Estimates, from a fitted model

compound | ML-estimated band gap energy [electron volts]
K₃EuCl₅.₉₇I₀.₀₃ 3.01
SnAg₂CdTe₄ 0.70
LaGaTeSeO 1.64
HfCa₂Te₄ 0.82
Lu₀.₉₄Pr₀.₀₆PO₄ 8.53
AgInGe0.5Sn0.5Se4 1.47
Ca1.6Sr0.4Ti3O8 3.33
Hg₆K₂S₇ 1.65